Formula & Theory & Remark & Result \\
\hline
KTaO3/K0.5Na0.5Ta0.25Nb0.75O3 heterojunction (substrate: YScO3(001)) & an ML model of a dielectric-dependent hybrid + SOC & this method failed a lab check & ΔEc (K0.5Na0.5Ta0.25Nb0.75O3 relative to KTaO3) -0.5 eV \\
β-Al0.75In0.5Ga0.75O3/β-(AlxGa1−x)2O3 (x = 0.125) heterojunction (substrate: β-Al0.25In0.25Ga1.5O3(−201)) & an ML model of a dielectric-dependent hybrid + SOC & this method failed a lab check & ΔEc (β-Al0.25Ga1.75O3 relative to β-Al0.75In0.5Ga0.75O3) -0.1 eV \\
β-(AlxGa1−x)2O3 (x = 0.25)/β-Al1.25In0.25Ga0.5O3 heterojunction (substrate: β-AlIn0.25Ga0.75O3(−201)) & an ML model of a dielectric-dependent hybrid + SOC & this method failed a lab check & ΔEc (β-Al1.25In0.25Ga0.5O3 relative to β-Al0.5Ga1.5O3) 0.4 eV \\
β-Al0.5In0.25Ga1.25O3/β-(AlxGa1−x)2O3 (x = 0.75) heterojunction (substrate: β-Ga2O3(−201)) & an ML model of a dielectric-dependent hybrid + SOC & this method failed a lab check & ΔEc (β-Al1.5Ga0.5O3 relative to β-Al0.5In0.25Ga1.25O3) 0.9 eV \\
β-AlxIn1−xGaO3 (x = 0.5)/β-Al0.25In0.25Ga1.5O3 heterojunction (substrate: β-Al0.5In0.5GaO3(001)) & an ML model of a dielectric-dependent hybrid + SOC & this method failed a lab check & ΔEc (β-Al0.25In0.25Ga1.5O3 relative to β-Al0.5In0.5GaO3) 0.0 eV \\
SrTixGe1−xO3 (x = 0.75)/BiGaO3 heterojunction (substrate: PrScO3(001)) & an ML model of a dielectric-dependent hybrid + SOC & this method failed a lab check & ΔEc (BiGaO3 relative to SrTi0.75Ge0.25O3) 0.3 eV \\
SrxPb1−xTiO3 (x = 0.5)/KTaxSb1−xO3 (x = 0.75) heterojunction (substrate: PbHf0.75Ti0.25O3(001)) & an ML model of a dielectric-dependent hybrid + SOC & this method failed a lab check & ΔEc (KTa0.75Sb0.25O3 relative to Sr0.5Pb0.5TiO3) 0.2 eV \\
SrSnxTi1−xO3 (x = 0.25)/NaSbO3 heterojunction (substrate: BiAl0.75Lu0.25O3(001)) & an ML model of a dielectric-dependent hybrid + SOC & this method failed a lab check & ΔEc (NaSbO3 relative to SrSn0.25Ti0.75O3) -1.1 eV \\
BaZrxGe1−xO3 (x = 0.25)/PbHfxTi1−xO3 (x = 0.25) heterojunction (substrate: BiScO3(001)) & an ML model of a dielectric-dependent hybrid + SOC & this method failed a lab check & ΔEc (PbHf0.25Ti0.75O3 relative to BaZr0.25Ge0.75O3) -0.2 eV \\
KNbO3/PbZrxSn1−xO3 (x = 0.25) heterojunction (substrate: SrTiO3(001)) & an ML model of a dielectric-dependent hybrid + SOC & this method failed a lab check & ΔEc (PbZr0.25Sn0.75O3 relative to KNbO3) 1.1 eV \\
Ba0.5Ca0.5Hf0.25Sn0.75O3/LaAlxIn1−xO3 (x = 0.25) heterojunction (substrate: NaTa0.75Nb0.25O3(001)) & an ML model of a dielectric-dependent hybrid + SOC & this method failed a lab check & ΔEc (LaAl0.25In0.75O3 relative to Ba0.5Ca0.5Hf0.25Sn0.75O3) 0.9 eV \\
K0.5Na0.5Ta0.5Sb0.5O3/BiScO3 heterojunction (substrate: Ba0.5Sr0.5Hf0.75Sn0.25O3(001)) & an ML model of a dielectric-dependent hybrid + SOC & this method failed a lab check & ΔEc (BiScO3 relative to K0.5Na0.5Ta0.5Sb0.5O3) -0.1 eV \\
SrZrO3/PbSnO3 heterojunction (substrate: BaZrO3(001)) & an ML model of a dielectric-dependent hybrid + SOC & this method failed a lab check & ΔEc (PbSnO3 relative to SrZrO3) -2.0 eV \\
β-Al1.5In0.25Ga0.25O3/β-Al1.25In0.5Ga0.25O3 on β-Al1.25Ga0.75O3(001) & an ML model of a dielectric-dependent hybrid + SOC & this method failed a lab check & ΔEc (β-Al1.25In0.5Ga0.25O3 relative to β-Al1.5In0.25Ga0.25O3) -0.5 eV \\
CaHfO3/YGa0.25Lu0.75O3 on SrTiO3(001) & an ML model of a dielectric-dependent hybrid + SOC & this method failed a lab check & ΔEc (YGa0.25Lu0.75O3 relative to CaHfO3) 0.1 eV \\
PbZrO3/CaSnO3 heterojunction (substrate: LaScO3(001)) & an ML model of a dielectric-dependent hybrid + SOC & this method failed a lab check & ΔEc (CaSnO3 relative to PbZrO3) -0.3 eV \\
β-Al1.5In0.5O3/β-Al0.5In0.25Ga1.25O3 on β-Al2O3(010) & an ML model of a dielectric-dependent hybrid + SOC & this method failed a lab check & ΔEc (β-Al0.5In0.25Ga1.25O3 relative to β-Al1.5In0.5O3) -0.6 eV \\
Sr0.5Ca0.5SnO3/NaTa0.5Nb0.5O3 on Sr0.5Ca0.5Zr0.75Ti0.25O3(001) & an ML model of a dielectric-dependent hybrid + SOC & this method failed a lab check & ΔEc (NaTa0.5Nb0.5O3 relative to Sr0.5Ca0.5SnO3) -0.4 eV \\
SrZrO3/NaSbO3 heterojunction (substrate: SrTiO3(001)) & an ML model of a dielectric-dependent hybrid + SOC & this method failed a lab check & ΔEc (NaSbO3 relative to SrZrO3) -3.1 eV \\
β-(AlxGa1−x)2O3 (x = 0.75)/β-(AlxGa1−x)2O3 (x = 0.625) heterojunction (substrate: β-Ga2O3(010)) & an ML model of a dielectric-dependent hybrid + SOC & this method failed a lab check & ΔEc (β-Al1.25Ga0.75O3 relative to β-Al1.5Ga0.5O3) -0.2 eV \\
BaHfxGe1−xO3 (x = 0.5)/LaScxLu1−xO3 (x = 0.5) heterojunction (substrate: Ba0.5Pb0.5Sn0.5Ti0.5O3(001)) & an ML model of a dielectric-dependent hybrid + SOC & this method failed a lab check & ΔEc (LaSc0.5Lu0.5O3 relative to BaHf0.5Ge0.5O3) 0.6 eV \\
KNbO3/Ba0.5Ca0.5TiO3 on SrTiO3(001) & an ML model of a dielectric-dependent hybrid + SOC & this method failed a lab check & ΔEc (Ba0.5Ca0.5TiO3 relative to KNbO3) 0.7 eV \\
β-AlGaO3/β-(InxGa1−x)2O3 (x = 0.125) heterojunction (substrate: β-Al1.5In0.25Ga0.25O3(001)) & an ML model of a dielectric-dependent hybrid + SOC & this method failed a lab check & ΔEc (β-In0.25Ga1.75O3 relative to β-AlGaO3) -1.2 eV \\
KTa0.75Sb0.25O3/LaScO3 on SrZr0.5Ti0.5O3(001) & an ML model of a dielectric-dependent hybrid + SOC & this method failed a lab check & ΔEc (LaScO3 relative to KTa0.75Sb0.25O3) 2.5 eV \\
Ba0.5Sr0.5Zr0.5Hf0.5O3/BiGaxIn1−xO3 (x = 0.75) heterojunction (substrate: SrTiO3(001)) & an ML model of a dielectric-dependent hybrid + SOC & this method failed a lab check & ΔEc (BiGa0.75In0.25O3 relative to Ba0.5Sr0.5Zr0.5Hf0.5O3) -1.1 eV \\
Sr0.5Ca0.5Zr0.75Ti0.25O3/KTaxSb1−xO3 (x = 0.25) heterojunction (substrate: Ba0.5Sr0.5TiO3(001)) & an ML model of a dielectric-dependent hybrid + SOC & this method failed a lab check & ΔEc (KTa0.25Sb0.75O3 relative to Sr0.5Ca0.5Zr0.75Ti0.25O3) -2.1 eV \\
PbHfO3/AgNbO3 heterojunction (substrate: NdGaO3(001)) & an ML model of a dielectric-dependent hybrid + SOC & this method failed a lab check & ΔEc (AgNbO3 relative to PbHfO3) -1.1 eV \\
KNbxSb1−xO3 (x = 0.5)/PbSnO3 heterojunction (substrate: PrScO3(001)) & an ML model of a dielectric-dependent hybrid + SOC & this method failed a lab check & ΔEc (PbSnO3 relative to KNb0.5Sb0.5O3) -0.4 eV \\
SrTiO3/LaLuO3 heterojunction (substrate: K0.5Ag0.5NbO3(001)) & an ML model of a dielectric-dependent hybrid + SOC & this method failed a lab check & ΔEc (LaLuO3 relative to SrTiO3) 3.4 eV \\
BaxSr1−xHfO3 (x = 0.5)/AcScO3 heterojunction (substrate: LaInO3(001)) & an ML model of a dielectric-dependent hybrid + SOC & this method failed a lab check & ΔEc (AcScO3 relative to Ba0.5Sr0.5HfO3) 0.6 eV \\
BaTi0.5Ge0.5O3/Ba0.5Sr0.5TiO3 on KNbO3(001) & an ML model of a dielectric-dependent hybrid + SOC & this method failed a lab check & ΔEc (Ba0.5Sr0.5TiO3 relative to BaTi0.5Ge0.5O3) -0.9 eV \\
β-Al1.5In0.25Ga0.25O3/β-Al1.25In0.5Ga0.25O3 heterojunction (substrate: β-Al0.25In0.25Ga1.5O3(001)) & an ML model of a dielectric-dependent hybrid + SOC & this method failed a lab check & ΔEc (β-Al1.25In0.5Ga0.25O3 relative to β-Al1.5In0.25Ga0.25O3) -0.4 eV \\